Machine-learning estimates, not calculations

According to ML-predicted HSE06, a nearest-neighbor pair of interstitial H and W substituting for Sc in cubic Sc2O3 in Ia-3 has a binding energy (positive if they attract) (W_Sc(+2) + H_i(-1) → W_Sc–H_i(+1)) of 1.73 eV.
At the ML-HSE06 level, a single La atom replacing Ga next to the Hf-on-Ga substitution in monoclinic Ga2O3 shows a E_B (neutral) of 0.1 eV.
According to surrogate HSE06, a single Hf vacancy immediately neighbouring the K_i defect in polar orthorhombic HfO2 has a complex binding energy, v_Hf(-2) + K_i(+1) → v_Hf–K_i(-1) of 2.54 eV.
At the ML-predicted HSE06 level, substitutional Be on the La sublattice beside B on the La site in hexagonal La2O3 in P-3m1 shows a binding energy for B_La(-2) + Be_La(-2) → B_La–Be_La(-4) of 0.23 eV.
At the ML-estimated HSE06 level, interstitial Ni in the first coordination shell of interstitial O in α-Al2O3 shows a binding energy for Ni_i(+1) + O_i(-2) → Ni_i–O_i(-1) of 1.67 eV.
At the ML-estimated HSE06 level, the F_i defect in the first coordination shell of interstitial Cl in wurtzite GaN shows a fixed-charge binding energy (q = +2) of 0.53 eV.
According to ML-estimated HSE06, the Hf_Ti-In_Ti pair in anatase TiO2 in I41/amd has a binding energy (positive if they attract) (Fermi level at the host's own trapped hole's level) of 0.03 eV.
At the estimated HSE06 level, the nearest-neighbour configuration of the Si_Zn substitutional defect and Li substituting for Ga in InGaZnO4 in P2/m (an ordered alloy) shows a Fermi-level-dependent binding energy at the valence band's top of 0.16 eV.